{"compound": "trigonal YCdAsSe(101̄0) slab", "space_group": "P3̄", "method": "ML-r2SCAN+rVV10", "E_vac − E_VBM [eV]": 5.01}